Predictions of a model fitted to DFT for materials that may not exist (not calculations)

At the ML-DFT-r2SCAN level, AlPaVO6 (P312) shows an average electron effective mass of 6.9 m_e.
At the ML-HSE06+D3 level, DyIn2SbTe9As2 (R-3) shows an enthalpy of formation of -0.39 eV per atom.
At the ML-r2SCAN+U level, K3YSb2O6 (P-3m1) shows an orientation-averaged linear expansion coefficient α(300 K) of 14.7 ppm/K.
At the ML-r2SCAN with HSE06 band edges level, rhenium incorporated on the molybdenum sublattice in NdMoO4Cl (P-1) (remark: further charges may be stable; 4f levels left out) shows a (+1/0) donor level above the valence band of 2.42 eV.
At the ML-DFT-HSE06 level, ordered SrS0.25Se0.75 (Pmmm) shows an electronic dielectric constant of 4.51.
At the ML-r2SCAN+rVV10 level, the zinc(10-10)/hafnium disulfide monolayer contact shows an unrelaxed work of separation W_sep of 0.43 J/m2.
At the ML-DFT-r2SCAN level, Li2Zn5Cr6 (Cc) shows a ħω_p of 1.98 eV.
According to ML-DFT-r2SCAN, CaY2InO (P4/mmm) has a compression modulus of 77 GPa.
At the ML-DFT-PBEsol level, Ge5O2 (C2/c) shows a shear modulus of 33.5 GPa.
According to ML-DFT-r2SCAN, Ca10HfGeH10 (Fd-3m) has an enthalpy of formation of -0.52 eV per atom.
At the ML-DFT-r2SCAN level, magnetoplumbite-type calcium hexaluminate shows an enthalpy of formation of -3.30 eV per atom.
According to ML-DFT-r2SCAN, MnAg4 (I4/m) has a ħω_p of 6.43 eV.